Estimates, from a fitted model

# ML-estimated band gap [electron volts]; ML-estimated rigidity [gigapascals]; ML-estimated Debye characteristic temperature [K]
Pb2.94Ba0.06O4 2.17 20.7 199
Ga1.78Sn0.22O3 4.77 75 533
SnZnCaSe4 1.95 16.3 205
Ni0.96Co0.04Te2O5 3.52 28.6 294
Cd0.76Be0.24Te 1.99 17.8 182
Bi2La8S15 1.66 33.6 272
RbCsGe4O9 4.59 39.8 380
SbAs0.94P0.06O3 3.60 17.7 245
BiBaBrO2 3.48 19.1 187
Gd1.92La0.08Pb2O7 2.84 71 367
Sn3SeI3Br 1.84 9.9 133
Si2MoCd3O10 3.56 42.9 397
Rb2Sb3.6Bi0.4S7 (P21/c, monoclinic) 1.72 11.4 176
NaSbBr4O12 4.30 14.1 231
Eu0.3Zn0.7Ga2Te4 1.28 17.1 188
SnSe3I2O3 1.78 12.1 159
MgTi2P2Se10 1.01 15.5 204
Cu2Zn0.46Cd0.54SnS4 1.39 26.5 285
ordered Rb1.5Li0.5TeS4 2.17 9.6 184
Cs1.9K0.1HgSe2H4O2 2.30 7.6 142
Tl2Ga1.4In0.6SeS3 2.36 15.0 172
Hg6H1.5As4Cl6 2.13 10.5 139
Ga5.5Al0.5As 0.95 30.8 265
SmCsSiSe4 2.66 12.3 166
Bi0.46Sb1.54Se2.9S0.1 0.99 15.5 173
TeO 2.18 24.0 221
HoBi0.23Cr0.77O3 2.57 92 463
ordered Cs0.5Rb0.5NdSe2 2.89 21.2 202
Mo0.4W0.6S2 (P-6m2, hexagonal) 2.06 40.8 281
Na6LiGaSn3S11 2.74 11.7 241
Li4B0.3Ga0.7As3 1.46 26.9 334
Cs2SnSe0.75S2.25 2.74 7.0 134